Estimated by a model fitted to DFT

| Formula | Symmetry | System | Theory | Result |
|---|---|---|---|---|
| B1 MgO | - | Sc_Mg substitution beside a cadmium atom occupying a magnesium site | ML-predicted HSE06 | E_B (neutral) 0.4 eV |
| diamond cubic Si | Fd-3m | vanadium interstitial next to the Li interstitial | ML-predicted HSE06 | pairing energy ((Li_i–vanadium_i)^{•} from Li_i^{•} + vanadium_i^{×}, isolated defects minus complex) 0.4 eV |
| m-ZrO2 | - | P on O's site next to W on Zr's site | ML-HSE06 | charge-conserving binding energy for P_O(-1) + W_Zr(+2) → P_O–W_Zr(+1) 1.52 eV |
| bulk hexagonal BN | - | nearest-neighbour pair of As occupying one N site and Y on the B sublattice | surrogate HSE06 | E_B (neutral) 0.3 eV |
| w-AlN | - | Fe on Al's site next to O on N's site | ML-estimated HSE06 | binding energy of the complex formed via Fe_Al(-1) + O_N(-1) → Fe_Al–O_N(-2) 0.65 eV |
| zinc-blende GaP | - | complex of In at a Ga site and a Ni interstitial | estimated HSE06 | binding energy (positive if they attract) (In_Ga(0) + Ni_i(+2) → In_Ga–Ni_i(+2)) 0.03 eV |
| 2H-WSe2 | P63/mmc | Na substituting for W paired with a W interstitial | ML-estimated HSE06 | binding energy in the neutral charge state 3.61 eV |
| polar orthorhombic HfO2 | - | nearest-neighbour configuration of substitutional W on the Hf site and a single Ca atom replacing Hf | surrogate HSE06 | binding energy (positive if they attract) (between neutral defects) 5.13 eV |
| zinc-blende InP | - | Mo_In substitution paired with Sn on the In site | surrogate HSE06 | complex binding energy for total charge +1 0.03 eV |
| zircon-type ZrSiO4 | - | first-neighbour pair formed by Cl substituting for O and the C_Si substitutional defect | ML-estimated HSE06 | pair binding energy (C_Si(0) + Cl_O(-1) → C_Si–Cl_O(-1)) 2.33 eV |
| zinc-blende GaSb | - | Zn at a site normally held by Ga next to a single O atom replacing Sb | surrogate HSE06 | complex binding energy, O_Sb(-1) + Zn_Ga(-1) → O_Sb–Zn_Ga(-2) 0.1 eV |
| wurtzite BeO | - | one Fe atom in an interstitial position in the first coordination shell of the S_O substitutional defect | surrogate HSE06 | binding energy (positive if they attract) (S_O(0) + Fe_i(+1) → S_O–Fe_i(+1)) 0.49 eV |